Estimated by a model fitted to DFT

tetragonal Mo5Si3 (110) deposited on WC-type MoP (0001) / ML-r2SCAN+rVV10 / ideal work of separation: 4.76 J/m²
F-43m GaAs(111)B on P-3m1 CaMg2Bi2(0001) / ML-r2SCAN+rVV10 / ideal work of separation: 1.22 J/m²
C15 YRh2 (110) deposited on tetragonal CoPt (100) / ML-r2SCAN+rVV10 / ideal work of separation: 4.53 J/m²
orthorhombic Pd3S (001) deposited on monoclinic HgCdO2 (11-1) / ML-r2SCAN+rVV10 (remark: this method failed a lab check: work of separation) / ideal work of separation: 1.4 J/m²
cubic La (100) deposited on hexagonal WN (10-12) / ML-r2SCAN+rVV10 / ideal work of separation: 3.39 J/m²
CsCl-type SmRh (111) deposited on orthorhombic Ca3SiO (110) / ML-r2SCAN+rVV10 (remark: this method failed a lab check: work of separation) / ideal work of separation: 1.92 J/m²
cubic DyH2 (111) deposited on tetragonal SnO2 (100) / ML-r2SCAN+rVV10 (remark: this method failed a lab check: work of separation) / ideal work of separation: 2.59 J/m²
tetragonal CuAl2 (211) deposited on SiO2 (100) (I-42d) / ML-r2SCAN+rVV10 (remark: this method failed a lab check: work of separation) / ideal work of separation: 2.21 J/m²